| Crystal | Method | Remark | Density [g/cm³] |
|---|---|---|---|
| a-S$_{86}$Te$_9$As$_5$ | ML-r2SCAN+rVV10 | a learned potential made the glass | 2.5 |
| a-Sc$_2$O$_3$-Na$_2$O (molar ratio 56:44) | ML-r2SCAN+rVV10 | a learned potential made the glass | 3.3 |
| amorphous Ge23Ga8Te69 | ML-r2SCAN+rVV10 | a learned potential made the glass | 5.4 |
| a-In$_2$O$_3$-SnO$_2$-GeO$_2$ (molar ratio 57.5:23.6:18.9) | ML-r2SCAN+rVV10 | a learned potential made the glass | 6.6 |
| a-SnO$_2$-Nb$_2$O$_5$-In$_2$O$_3$-ZnO (molar ratio 66.7:10.1:8.9:14.3) | ML-r2SCAN+rVV10 | a learned potential made the glass | 6.2 |
| a-SnO$_2$-Al$_2$O$_3$-Y$_2$O$_3$-ZnO (molar ratio 64.1:20.5:7.7:7.7) | ML-r2SCAN+rVV10 | a learned potential made the glass | 5.5 |
| amorphous Hf79Sr15La6 oxide | ML-r2SCAN+rVV10 | a learned potential made the glass | 8.4 |
| amorphous Ga38La37Ta25 oxide | ML-r2SCAN+rVV10 | a learned potential made the glass | 6.5 |
| a-ZnO-K$_2$O (molar ratio 76.5:23.5) | ML-r2SCAN+rVV10 | a learned potential made the glass | 4.4 |
| amorphous Fe74W26 oxide | ML-r2SCAN+rVV10 | a learned potential made the glass | 5.6 |
| a-HfO$_2$-Al$_2$O$_3$-ZrO$_2$-TiO$_2$ (molar ratio 69.3:13.6:10.2:6.8) | ML-r2SCAN+rVV10 | a learned potential made the glass | 7.6 |
| W$_{33}$Ni$_{27}$P$_{23}$Ir$_{17}$ metallic glass | ML-r2SCAN | a learned potential made the glass | 14.3 |
| a-Al$_{0.95}$Si$_{0.05}$O$_{0.61}$N$_{0.61}$ | ML-r2SCAN+rVV10 | a learned potential made the glass | 3.1 |
| amorphous Zr50B50 | ML-r2SCAN | a learned potential made the glass | 5.9 |
| Fe$_{82}$Zr$_{11}$B$_7$ metallic glass | ML-r2SCAN | a learned potential made the glass | 7.4 |
| amorphous Zr81Pb19 oxide | ML-r2SCAN+rVV10 | a learned potential made the glass | 6.1 |